(ZnO)0.64(WO3)0.36 glass by ML-r2SCAN+rVV10 (remark: a learned potential made the glass) → formation energy -1.95 eV atom⁻¹
amorphous Ti28Ge28La23Zr21 oxide by ML-r2SCAN+rVV10 (remark: a learned potential made the glass) → formation energy -3.07 eV atom⁻¹
(Ta2O5)0.418(GeO2)0.582 glass by ML-r2SCAN+rVV10 (remark: a learned potential made the glass) → formation energy -2.53 eV atom⁻¹
Ge24Sb12Se64 glass (at.%) by ML-r2SCAN+rVV10 (remark: a learned potential made the glass) → formation energy -0.20 eV atom⁻¹
Hf0.76B0.24O1.689N0.127 glass by ML-r2SCAN+rVV10 (remark: a learned potential made the glass) → formation energy -3.33 eV atom⁻¹
amorphous Sc41In32Ta14Ni13 oxide by ML-r2SCAN+rVV10 (remark: a learned potential made the glass) → formation energy -2.85 eV atom⁻¹
La22Ga16Se62 glass (at.%) by ML-r2SCAN+rVV10 (remark: a learned potential made the glass) → formation energy -1.29 eV atom⁻¹
(WO3)0.796(La2O3)0.105(TiO2)0.099 glass by ML-r2SCAN+rVV10 (remark: a learned potential made the glass) → formation energy -2.59 eV atom⁻¹
(ZrO2)0.649(Sc2O3)0.236(Lu2O3)0.115 glass by ML-r2SCAN+rVV10 (remark: a learned potential made the glass) → formation energy -3.74 eV atom⁻¹
Fe63Ni21Co5Ge11 glass (at.%) by ML-r2SCAN (remark: a learned potential made the glass) → formation energy 0.03 eV atom⁻¹
Ga28As31Sb19Se22 glass (at.%) by ML-r2SCAN+rVV10 (remark: a learned potential made the glass) → formation energy -0.19 eV atom⁻¹
amorphous Ga70Al26W4 oxide by ML-r2SCAN+rVV10 (remark: a learned potential made the glass) → formation energy -2.31 eV atom⁻¹
amorphous Ta46Si54 by ML-r2SCAN (remark: a learned potential made the glass) → formation energy -0.22 eV atom⁻¹
(ZrO2)0.453(Al2O3)0.227(Y2O3)0.107(MgO)0.213 glass by ML-r2SCAN+rVV10 (remark: a learned potential made the glass) → formation energy -3.46 eV atom⁻¹
amorphous Zr38Ni34Al28 oxide by ML-r2SCAN+rVV10 (remark: a learned potential made the glass) → formation energy -3.04 eV atom⁻¹
(TiO2)0.406(SiO2)0.333(BaO)0.219(La2O3)0.042 glass by ML-r2SCAN+rVV10 (remark: a learned potential made the glass) → formation energy -3.30 eV atom⁻¹
amorphous Al57La29Ta14 oxynitride with 50% N by ML-r2SCAN+rVV10 (remark: a learned potential made the glass) → formation energy -2.37 eV atom⁻¹
(Nb2O5)0.319(TiO2)0.519(La2O3)0.163 glass by ML-r2SCAN+rVV10 (remark: a learned potential made the glass) → formation energy -3.24 eV atom⁻¹
amorphous Si52Sb48 oxide by ML-r2SCAN+rVV10 (remark: a learned potential made the glass) → formation energy -2.21 eV atom⁻¹
(SnO2)0.54(ZnO)0.38(CaO)0.08 glass by ML-r2SCAN+rVV10 (remark: a learned potential made the glass) → formation energy -1.79 eV atom⁻¹
Si36P48Se16 glass (at.%) by ML-r2SCAN+rVV10 (remark: a learned potential made the glass) → formation energy -0.11 eV atom⁻¹
Ge12Sb28Te46Se14 glass (at.%) by ML-r2SCAN+rVV10 (remark: a learned potential made the glass) → formation energy -0.02 eV atom⁻¹
Mg0.68Al0.32O0.544N0.411 glass by ML-r2SCAN+rVV10 (remark: a learned potential made the glass) → formation energy -2.07 eV atom⁻¹
amorphous As30Sb14Si10Se46 by ML-r2SCAN+rVV10 (remark: a learned potential made the glass) → formation energy -0.13 eV atom⁻¹
Fe62Cr26C12 glass (at.%) by ML-r2SCAN (remark: a learned potential made the glass) → formation energy 0.27 eV atom⁻¹
(TiO2)0.427(Ga2O3)0.22(SnO2)0.354 glass by ML-r2SCAN+rVV10 (remark: a learned potential made the glass) → formation energy -2.40 eV atom⁻¹
amorphous Ga45Zn37Sn18 oxide by ML-r2SCAN+rVV10 (remark: a learned potential made the glass) → formation energy -1.81 eV atom⁻¹
(HfO2)0.762(TeO2)0.18(Y2O3)0.058 glass by ML-r2SCAN+rVV10 (remark: a learned potential made the glass) → formation energy -3.29 eV atom⁻¹
Fe74Hf18Co8 glass (at.%) by ML-r2SCAN (remark: a learned potential made the glass) → formation energy 0.03 eV atom⁻¹
amorphous Si49B38Zr13 oxide by ML-r2SCAN+rVV10 (remark: a learned potential made the glass) → formation energy -2.89 eV atom⁻¹
amorphous Si50Hf35Y15 oxide by ML-r2SCAN+rVV10 (remark: a learned potential made the glass) → formation energy -3.34 eV atom⁻¹
Y34Si19N21H26 glass (at.%, ρ = 2.345 g/cm³) by ML-r2SCAN+rVV10 (remark: a learned potential made the glass) → formation energy -1.09 eV atom⁻¹